Machine-learning estimates, not calculations

ML-predicted r²SCAN+rVV10 run on Pd(111) on MgF2(100) (rutile structure) (remark: this method failed a lab check: a work of adhesion's change between two substrates) finished: ideal work of separation = 0.48 J/m^2
ML-predicted r²SCAN+rVV10 run on hexagonal Y5Ge3(0001) with a hexagonal NbSi2(0001) overlayer finished: ideal work of separation = 2.65 J/m^2
ML-predicted r²SCAN+rVV10 run on Fm-3m HfC(100) on P21/c LaVO4(011) (remark: this method failed a lab check: work of separation) finished: ideal work of separation = 0.61 J/m^2
ML-predicted r²SCAN+rVV10 run on antiperovskite Na3OCl(110) with a C15 YNi2(111) overlayer (remark: this method failed a lab check: work of separation) finished: ideal work of separation = 1.58 J/m^2
ML-predicted r²SCAN+rVV10 run on P4/mmm FePt(001) on P-3m1 Rb2PtC2(10-10) (remark: this method failed a lab check: work of separation) finished: ideal work of separation = 0.49 J/m^2
ML-predicted r²SCAN+rVV10 run on interface between Ag(111) and Ga2O3(0001) (corundum structure) (remark: this method failed a lab check: a work of adhesion's change between two substrates) finished: ideal work of separation = 1 J/m^2
ML-predicted r²SCAN+rVV10 run on P6/mmm La10Si8O3(10-10) on Cmcm CaAg(111) finished: ideal work of separation = 1.44 J/m^2
ML-predicted r²SCAN+rVV10 run on cubic LaRu2(111) with a hexagonal Ni3N(0001) overlayer finished: ideal work of separation = 3.43 J/m^2